Output of a DFT surrogate for known or invented materials (not calculations).

ML-r²SCAN, quasi-harmonic to first order run on CuRuFe2O6 (R-3) finished: mean linear thermal expansion coefficient at 300 K from r2SCAN = 7.4 ppm/°C
an ML model of a calculation of effective masses (r²SCAN on HSE06's structure, without spin-orbit coupling) run on NaSb4Mg2O4F9 (C2/c) finished: average effective mass of holes = 4.7 m₀
ML-DD-RSH-CAM run on aluminum monophosphide (F-43m), O-for-P substitution (O_P) (remark: further charges may be stable) finished: (-/0) acceptor level above the valence band = 2.20 eV
ML-r2SCAN meta-GGA run on EuSi2 deposited on InAlAs2(001) finished: interface energy = -0.27 J/m²
an ML model of a dielectric-dependent hybrid with spin–orbit coupling run on BaSnO3/KTaO3 interface, coherently strained to (001)-oriented LaScO3 (remark: this method failed a lab check) finished: valence band offset ΔEv (positive if lower in KTaO3) = -0.41 eV
ML-r²SCAN+U run on Ga8Cu7KO16 (Pmna) (remark: without LO-TO splitting) finished: highest phonon wavenumber at q = 0 (without LO–TO splitting) = 796 1/cm
ML-r²SCAN+rVV10 run on NbTaGeO7 (P2) finished: enthalpy of formation = -2.68 eV per atom
ML-r²SCAN+rVV10 with HSE06 band edges run on InLiSe2 (#141), Tb substitutional on In, in the growth that favours it most (remark: further charges may be stable) finished: formation energy ΔEf with the Fermi level at the center of the bandgap = 0.14 eV
ML-r2SCAN meta-GGA run on RhScAs (Pnma), (210) face finished: surface formation energy = 1.27 J/m²
ML-GW (G0W0@r²SCAN) run on Li3Si3B2N7 (P3) finished: predicted band gap Eg = 6.09 eV
ML-r²SCAN+rVV10 run on Rh7As (P-6m2) finished: shear modulus = 93 GPa
an ML model of the study of adsorption in HSE06+D4 (starting from r²SCAN's structures) run on Zr5BN4 (I4/m), (001) face finished: energy of adsorption of nitrogen from D4-corrected HSE06 = -1.29 eV